Calculated results with some random noise added

## zinc-blende GaP (F-43m), single Si atom replacing Ga immediately neighbouring Si substituting for Ga
approximate HSE06 results
E_C − ε(+2/+1): 0.53 eV

## α-quartz SiO2, F occupying one O site immediately neighbouring interstitial F
approximate HSE06 results
CBM-referenced depth of ε(0/-2): 0.84 eV

## beta-Ga2O3, nearest-neighbour pair of a vacancy left by a missing Ga atom and the Zr-on-Ga substitution
approximate HSE06 results
remark: Zr_Ga–v_Ga(+2) can rearrange into a lower defect; the host may rearrange around Zr_Ga–v_Ga(+2); the host may rearrange around Zr_Ga–v_Ga(+1); Zr_Ga–v_Ga can rearrange into a lower defect
charge transition level (+2/+1) below the conduction band minimum: 3.27 eV

## 4H-SiC (P63mc), Sc on Si's site next to interstitial O
approximate HSE06 results
ε(0/-1) measured down from the conduction band edge: 1.56 eV

## β-Si3N4, Al occupying one Si site in the first coordination shell of a single Al atom replacing Si
approximate HSE06 results
transition level below conduction band (0/-1): 4.9 eV

## sapphire (Al2O3), C_O-Mg_Al complex
approximate HSE06 results
energy of the 0/-1 transition below the conduction band bottom: 4.51 eV